# Approximate values from a learned model

1. Ba2Co2ClF7 (P4_2/m): ML-r2SCAN+U shifted to the HSE06 gap Abbe no. 66
2. K2SbF7 (C2/c): ML-r2SCAN + SOC valence-band spin splitting Δ_v 0.00 meV